Neural-network predictions for materials that may not exist (not simulated directly):

Compound & Symmetry & System & Method & Remark & Result \\
\hline
Ge2P2S6 & R-3, No. 148 & - & ML-r2SCAN+rVV10 & - & predicted band gap Eg 1.7 eV \\
glassy Si0.81Ca0.19O0.72N0.72 & - & - & ML-r2SCAN+rVV10 & a learned potential made the glass & Young modulus 133 GPa \\
I4/mmm Mn3Ga(112) on P-3m1 SrZn2P2(0001) & - & - & ML-r2SCAN+rVV10 & this method failed a lab check & work of separation per unit area 1.6 J/m^2 \\
LaPdPt2Ga2 & P4/mmm & - & ML-r²SCAN & - & G-modulus 38 GPa \\
Zn2SSe & R3m & interstitial S & ML-r2SCAN+rVV10 with HSE06 band edges & further charges may be stable & (+/0) charge transition level above the VBM 0.4 eV \\
CaB2C2 & P4/mbm, No. 127 & - & ML-HSE06 & - & predicted band gap Eg 0.7 eV \\
Xe(111) covered by HfB2(0001) & - & - & ML-r2SCAN+rVV10 with HSE06 band edges & this method failed a lab check & n-type Schottky barrier 3.9 eV \\
Ni4B3 on InP(110) & - & - & ML-r²SCAN & - & interfacial energy 1.1 J/m^2 \\
TiNbGaC(10-11) slab & P63mc, No. 186 & - & ML-RPBE & - & adsorption energy of atomic hydrogen at the GGA-RPBE level -0.9 eV \\
SrTe3O8 & P42/m, No. 84 & - & ML-r²SCAN & - & ε_elec from r2SCAN 4.6 \\
SrReN3 & C2/c, No. 15 & - & ML-r²SCAN & without LO-TO splitting & highest Γ-point phonon frequency 1106 cm^-1 \\
Nb2PdO4 & I41/amd, No. 141 & - & ML-HSE06 & - & predicted band gap Eg 0.0 eV \\
Zn7Si3Ni3Ir3Ru4 & Im-3m, No. 229 & - & ML-r²SCAN & - & predicted band gap Eg 0.0 eV \\
Gd3Si5 contact on InAlAs2(110) & - & - & ML-r²SCAN & - & interfacial energy 0.0 J/m^2 \\
CaLaV2O6 & P2 & - & ML-HSE06 & - & predicted band gap Eg 1.6 eV \\
HfGe contact on SiGe(110) & - & - & ML-r2SCAN with HSE06 band edges & this method failed a lab check & n-type Schottky barrier 0.6 eV \\
KBiTeO & P21/c, No. 14 & neutral vacancy on the Te sublattice, Te-rich regime & ML-r2SCAN+rVV10 & - & formation enthalpy 2.2 eV \\
Ba6Y2Sc4O15 & C2 & - & ML-r²SCAN & - & formation energy per atom -3.5 eV atom⁻¹ \\
potassium hexafluorovanadate(V) & Fm-3m, No. 225 & (100) surface plane, from the bulk band edges & ML-r²SCAN & - & valence band maximum below the vacuum level 9.8 eV \\
Rb2GePb2S4 & C2/m & - & ML-r2SCAN+rVV10 & - & effective mass of electrons 0.5 m_e \\
BaSc4Al3In2Ga5 & Pm, No. 6 & - & ML-r²SCAN & - & plasma frequency 2.9 eV \\
Cu2SiS3(010) on top of ScPdSb(110) & - & - & ML-r2SCAN+rVV10 with HSE06 band edges & - & valence band offset ΔEv (positive if lower in ScPdSb) -1.1 eV \\
ZnHgSi2P4 & I-4 & - & an ML model of an optimally tuned hybrid with spin-orbit coupling & - & predicted band gap Eg 2.1 eV \\
SrLaSnTaO4N2 & P21, No. 4 & - & ML-HSE06 & - & static k value 37 \\